Estimates for ideal, clean interfaces

{"formula": "Pm-3m NbIr3 (111)/P6/mmm ThIr5 (0001) interface", "xc": "surrogate r2SCAN+rVV10", "work per unit area to separate the interface into two free surfaces [J/m^2]": 5.76}
{"formula": "P6_322 Ni3N (10-11)/P6_3/mmc MoSe2 (0001) interface", "xc": "surrogate r2SCAN+rVV10", "remark": "this method failed a lab check: work of separation", "work per unit area to separate the interface into two free surfaces [J/m^2]": 1.53}
{"formula": "Cmcm NiB (111)/Im-3m Li (100) interface", "xc": "surrogate r2SCAN+rVV10", "work per unit area to separate the interface into two free surfaces [J/m^2]": 2.14}
{"formula": "AgMg(110) on PdCoO2(01−12) (delafossite structure)", "xc": "surrogate r2SCAN+rVV10", "remark": "this method has passed no lab check, and failed one on pairs that react", "reversible work per unit area to separate the interface into two free surfaces [J/m^2]": 2.05}
{"formula": "Pt (001)/MoSi2 (101) stack", "xc": "surrogate r2SCAN+rVV10", "remark": "this method has passed no lab check, and failed one on pairs that react", "reversible work per unit area to separate the interface into two free surfaces [J/m^2]": 4.75}
{"formula": "P63/mmc AuSn(0001) on I4/m Nb5Te4(110)", "xc": "surrogate r2SCAN+rVV10", "work per unit area to separate the interface into two free surfaces [J/m^2]": 1.11}
{"formula": "C222_1 Y3TaO7 (100)/Fm-3m K2S (110) interface", "xc": "surrogate r2SCAN+rVV10", "work per unit area to separate the interface into two free surfaces [J/m^2]": 1.12}
{"formula": "P6_3/mmc Be (0001)/Im-3m W (100) interface", "xc": "surrogate r2SCAN+rVV10", "work per unit area to separate the interface into two free surfaces [J/m^2]": 4.57}
{"formula": "P6/mmm ZrB2 (10-11)/P6_3/mmc GaS (0001) interface", "xc": "surrogate r2SCAN+rVV10", "remark": "this method failed a lab check: work of separation", "work per unit area to separate the interface into two free surfaces [J/m^2]": 0.57}
{"formula": "Cu3Au (111)/K-terminated KMgF3 (001) stack", "xc": "surrogate r2SCAN+rVV10", "remark": "this method failed a lab check: a work of adhesion's change between two substrates", "reversible work per unit area to separate the interface into two free surfaces [J/m^2]": 0.32}
{"formula": "Mo(110) on MgCO3(10−14) (calcite structure)", "xc": "surrogate r2SCAN+rVV10", "remark": "this method failed a lab check: a work of adhesion's change between two substrates", "reversible work per unit area to separate the interface into two free surfaces [J/m^2]": 0.75}
{"formula": "R-3 CaSnO3 (10-14)/F-43m AlAs (110) interface", "xc": "surrogate r2SCAN+rVV10", "work per unit area to separate the interface into two free surfaces [J/m^2]": 1.84}